Estimates, from a fitted model

# ML-estimated band gap [electronvolts]; ML-estimated Debye temperature Θ_D [K]; ML-estimated melting point [K]; ML-estimated room-temperature thermal conductivity [W m⁻¹ K⁻¹]
Ir0.6499Ag0.0201Se2: 0.64 252 1300 2.99
Cd0.23Ca0.77O: 4.4 532 2400 6.9
LiLaS3: 2.3 304 1200 1.35
Gd2HfSe5: 0.9 235 1800 1.07
CoSi2(SN)2: 2.6 445 1500 9.0
CrI0.06Cl2.94: 2.1 253 830 1.90
BaAlBO3I2: 5.2 208 1200 1.67
CuCr1.45Ti0.55Se4: 0.38 250 1300 1.13
Nd0.85NaTb0.15S2: 3.3 294 1800 2.10
CsLaHgTe4Se3: 1.3 155 940 0.424
Tl1.35Ba2Cu1.65O6: 1.3 303 1400 1.84
KTbSe2: 3.0 236 1700 2.67
La6Yb4Zn6S6O15: 3.0 349 2000 2.99
Sr12Be17O29 [F-43m]: 6.4 557 2100 5.5
Ag2Ga2GeSe6: 2.0 202 1000 0.56
Be0.95Fe0.05O: 5.1 1050 2000 24.7